Estimates for ideal, clean interfaces

Q: What does ML-estimated r2SCAN+rVV10 give for Pm(0001) covered by NbRu(101)?
A: The work of interfacial separation is 3.33 J m⁻².